Learned estimates of DFT results for known or invented materials (not calculations):

[ML-r2SCAN] Zr7N9 (space group P3121): shear modulus = 109 GPa
[ML-r2SCAN] LaMn3O7V2 (space group Pmmm, #47): B0 = 164 GPa
[ML-r2SCAN] melt-quenched amorphous Ta0.68Si0.2La0.12O2.28 (remark: a learned potential made the glass): energy of formation (E_form) = -3.03 eV atom⁻¹
[ML-r2SCAN] GaHoO6Tl2 (space group Cc, #9) (remark: 4f levels left out): estimated energy band gap = 0.93 eV
[ML-PBEsol+SOC] GaINd (space group P-3m1, #164): ρ(300 K) = 92 μΩ cm
[ML-DD-RSH-CAM] CsSe2Y (space group P63/mmc, #194), selenium vacancy (V_Se) (remark: further charges may be stable): acceptor level (-/0) above Ev = 3.43 eV
[ML-HSE06] CrCu14MnO16 (space group Pmmm, #47): estimated energy band gap = 0.78 eV
[ML-r²SCAN+rVV10] BaTa2Nb5O9 (space group P4/mmm): formation energy per atom = -2.60 eV atom⁻¹
[ML-r²SCAN+rVV10 with HSE06 band edges] hexagonal MoP(10-11) on tetragonal CuInS2(110) (remark: this method failed a lab check): n-type SBH = 0.17 eV
[ML-r2SCAN] B4Ba2Pt5 (20-1) surface (space group C2/m, #12): surface energy σ = 0.87 J/m^2
[ML-r²SCAN+rVV10] 2L-IrS2 (remark: this method failed a lab check): separation energy per unit area = 0.558 J/m^2
[ML-r²SCAN+rVV10 with HSE06 band edges] CuZn(110)–SnO2(100) interface: n-type SBH = -0.40 eV
[ML-HSE06+SOC] Zn0.5625Cd0.4375Se/Hg0.375Mg0.625S0.9375Se0.0625 heterostructure, pseudomorphic on Zn0.0625Cd0.5625Mg0.375Se(001) (remark: this method failed a lab check): valence band discontinuity ΔEv (positive if higher in the first layer) = 0.55 eV
[ML-r2SCAN] nickel containing dissolved germanium at 800 kelvin: free energy of solute segregation to grain boundaries = -0.36 eV
[ML-r2SCAN] KErW2O8 (space group C2/c), neutral O vacancy, O-rich: formation energy E_f = 5.38 eV
[ML-r2SCAN] AlCd2O6Ta (space group R-3, #148), neutral oxygen vacancy (V_O), O-rich conditions: formation energy E_f = 5.15 eV
[ML-r²SCAN+U] Cu2GeO4 (space group R-3, #148): shear modulus = 34.4 GPa
[ML-r²SCAN+rVV10] CaMgP2Zn (space group R3m, #160), at a temperature of 300 K: monoisotopic lattice thermal conductivity = 6.0 W/(m K)
[ML-r2SCAN] interface between ZrIr2 and GaSb(100): interfacial energy = 0.82 J/m^2
[ML-r²SCAN+rVV10 with HSE06 band edges] Al(111)–Bi2O3(010) interface: n-type SBH = 0.93 eV
[ML-r2SCAN] Si2MgGa3F12 (space group Pn-3m): B0 = 52 GPa
[ML-r²SCAN+rVV10] In31Po32RuTe16 (space group Cm, #8): shear modulus = 11.0 GPa
[ML-r²SCAN+rVV10] Rb3Sr2USe6 (space group C2/m), (010) surface: surface energy σ = 0.50 J/m^2
[ML-r2SCAN] NaFePt2 (space group Pnma), (210) surface: surface energy σ = 1.06 J/m^2
[ML-r²SCAN+rVV10] amorphous Ta48Bi35Zn10Al7 oxide (remark: a learned potential made the glass): volumetric mass density = 7.86 g/cm³
[ML-r2SCAN] Ga2S4Y (space group R-3m, #166): shear modulus = 13.7 GPa
[ML-r2SCAN] AgCd2Se4Tl (space group I-42m, #121), neutral cadmium vacancy (V_Cd), Cd-rich conditions: formation energy E_f = 2.89 eV
[ML-r²SCAN with HSE06 band edges] AlCo3O6 (space group R-3, #148), aluminum vacancy (V_Al), in the growth limit that most favours this defect (remark: further charges may be stable): formation energy for EF in the middle of the band gap = 3.92 eV
[ML-r2SCAN] Cd2GeSiP4 (space group I-4): B0 = 78 GPa
[ML-RPBE] Sc5Sn3S (space group P63/mcm), (11-22) surface: adsorption energy of atomic hydrogen at the GGA-RPBE level = -0.78 eV
[ML-r2SCAN] Au3Cu on diamond(110): interfacial energy = 4.66 J/m^2
[ML-r²SCAN with hybrid band edges] a-Be0.5Hf0.5O0.91N0.39/single-layer WSe2 interface (remark: a learned potential made the glass; this method failed a lab check): conduction band offset (CBO, barrier for electrons) = 1.72 eV